Machine-learning estimates (not calculations).

With ML-r2SCAN meta-GGA, we obtain for CoLa2RaS5 (I4/mcm) a formation energy with spin-orbit coupling of -2.1 eV/atom.